Estimates for ideal, clean interfaces

With surrogate r²SCAN+rVV10, we obtain for Pnma TiSi(001) on P21/m Ir4Si5(100) a work of separation per unit area of 2.93 J/m2.
Calculations on rhombohedral RbSmO2 (10-14) with a tetragonal CaGeN2 (110) overlayer with surrogate r²SCAN+rVV10 yield a work of separation per unit area of 1.29 J/m2.
With surrogate r²SCAN+rVV10, we obtain for Pm-3n Nb3Ge(100) on Pa-3 MgTe2(100) (remark: this method failed a lab check: work of separation) a work of separation per unit area of 2.52 J/m2.
With surrogate r²SCAN+rVV10, we obtain for tetragonal Gd2BiO2 (103) with a tetragonal V8N (100) overlayer a work of separation per unit area of 3.13 J/m2.